Neural-network predictions for real and hypothetical materials

With ML-r²SCAN+rVV10, we obtain for LiTaO$_{3}$(10$\bar{1}$0) covered by Os(0001) (remark: this method failed a lab check) an interfacial cleavage energy of 1.41 J m-2.
Calculations on a V$_{3}$Si/ZnTe(001) stack with ML-r²SCAN yield a γ$_{int}$ of 1.27 J m-2.
Calculations on BaAg$_{2}$SiSe$_{3}$Te (P$\bar{1}$, no. 2) with ML-r²SCAN and r²SCAN+rVV10 yield a total (electronic + ionic) dielectric constant of 12.8.
With ML-r²SCAN with HSE06 band edges, we obtain for Pt3Zn on Ga2AsSb(001) (remark: this method failed a lab check) a Schottky barrier Φ$_{n}$ of 0.20 eV.
Calculations on Fe$_{6}$P$_{2}$H (Fm$\bar{3}$m, no. 225) with ML-r²SCAN yield a K$_{0}$ of 171 GPa.
Calculations on EuEr$_{2}$Hf$_{2}$C$_{14}$ (Amm2, no. 38) with ML-r²SCAN yield a room-temperature resistivity of 36.1 μΩ cm.
With ML-r²SCAN+rVV10 with HSE06 band edges, we obtain for monolayer ZrS2 on RuO2(110) (remark: this method failed a lab check) a Schottky barrier Φ$_{n}$ of 0.60 eV.
With ML-r²SCAN+rVV10, we obtain for a film of LiPb(10$\bar{1}$1) [R$\bar{3}$m] on TaMoN(001) [P4/nmm] (remark: this method failed a lab check) a work of separation (WoS) of 1.22 J m-2.
With ML-HSE06 + spin-orbit coupling, we obtain for the Si–Al$_{0.6875}$Ga$_{0.3125}$As$_{0.5625}$P$_{0.4375}$ heterointerface, coherently strained to (001)-oriented Si (remark: this method failed a lab check) a conduction band offset E$_{c}$(Al$_{0.6875}$Ga$_{0.3125}$As$_{0.5625}$P$_{0.4375}$) − E$_{c}$(Si) of 0.25 eV.
Calculations on Te$_{70}$Ge$_{22}$Ga$_{8}$ glass with ML-r²SCAN+D3 (remark: a learned potential made the glass) yield a ΔE$_{f}$ of 0.00 eV/atom.
Calculations on Zn$_{2}$CoAl (P4/nmm, no. 129) with ML-r²SCAN yield a G of 57 GPa.
Calculations on C49-type TiSi$_{2}$(001) covered by Mo(110) with ML-r²SCAN+rVV10 (remark: this method failed a lab check) yield an interfacial cleavage energy of 4.50 J m-2.
Calculations on a (112)-oriented Sm$_{3}$Tl$_{5}$ surface (Cmcm, no. 63) with ML-r²SCAN yield a surface energy γ of 0.81 J m-2.
Calculations on Te vacancy in TbBiTe3 (Pnma) (in the growth that favours it most) with ML-r²SCAN+rVV10 with HSE06 band edges (remark: further charges may be stable) yield a formation energy with the Fermi level at midgap of 1.37 eV.
With ML-r²SCAN+rVV10, we obtain for BaGdAgO3 (Cmcm) an effective mass of electrons of 0.76 mₑ.
Calculations on Sr$_{2}$LaGe$_{2}$NO$_{7}$ (Ima2, no. 46) with ML-r²SCAN+U yield an effective mass (holes) of 2.90 mₑ.